Rough figures, taken from calculations and perturbed at random.

Property: grain-boundary segregation free energy ΔG_seg; system: Pd in W at 400 K; approximate r2SCAN value: about -1.5 eV.
With the approximate r2SCAN functional, the grain-boundary segregation free energy ΔG_seg for Os in Au at 900 K works out to -0.1 eV.
Evaluating the grain-boundary segregation free energy ΔG_seg for Zn in Ag at 550 K with approximate r2SCAN gives about -0.34 eV.
Note that the approximate r2SCAN grain-boundary segregation free energy ΔG_seg for Mg in W at 900 K is -0.5 eV.
As for Sr in Cu at 700 K, the grain-boundary segregation free energy ΔG_seg with approximate r2SCAN comes out at -2.09 eV.
Going by approximate r2SCAN, the grain-boundary segregation free energy ΔG_seg for the Re impurity in Pd at T = 450 K should be -0.55 eV.
The approximate r2SCAN functional places the grain-boundary segregation free energy ΔG_seg for the Cl impurity in Ta at T = 900 K at -3.0 eV.
Modelling the W impurity in Mo at T = 900 K with approximate r2SCAN, one finds that the grain-boundary segregation free energy ΔG_seg is -0.06 eV.
The table lists the approximate r2SCAN grain-boundary segregation free energy ΔG_seg for the C impurity in Rh at T = 550 K as -0.6 eV.
For the N impurity in Co at T = 750 K, we find the approximate r2SCAN grain-boundary segregation free energy ΔG_seg to be about -0.98 eV.
Note on the Cl impurity in Cu at T = 650 K: grain-boundary segregation free energy ΔG_seg with approximate r2SCAN is about -0.99 eV.
The grain-boundary segregation free energy ΔG_seg for the Ti impurity in Cu at T = 900 K, according to approximate r2SCAN, is -0.4 eV.
In the approximate r2SCAN description of the vanadium impurity in Ir at T = 850 K, the grain-boundary segregation free energy ΔG_seg is about -0.14 eV.
Within the approximate r2SCAN approximation, the grain-boundary segregation free energy ΔG_seg for the Ti impurity in Al at T = 600 K takes the value about -0.1 eV.
Estimated grain-boundary segregation free energy ΔG_seg for the Ti impurity in Au at T = 750 K (approximate r2SCAN): -0.2 eV.
If you need the grain-boundary segregation free energy ΔG_seg for the Cd impurity in Al at T = 500 K, approximate r2SCAN gives -0.25 eV.
This section concerns the Nb impurity in Mo at T = 500 K, whose grain-boundary segregation free energy ΔG_seg in approximate r2SCAN is 0.02 eV.
For the grain-boundary segregation free energy ΔG_seg of the Ca impurity in Rh at T = 800 K, approximate r2SCAN yields about -1.21 eV.
